Estimates, from a fitted model

Table. ML-estimated band gap [eV].
Tl0.95Ag0.05SbS2 (P-1) | 1.67
Li2Ba2B4O9 | 6.05
ScLiBa2O4 | 4.75
PbAs1.86S0.14 (Pnnm) | 0.58
Hf0.4Ti1.6O4 | 3.22
Cu1.63Ag0.37ZnSnS4 | 1.48
W3MoLa2O15 | 3.65
SnSmKSe4 | 1.88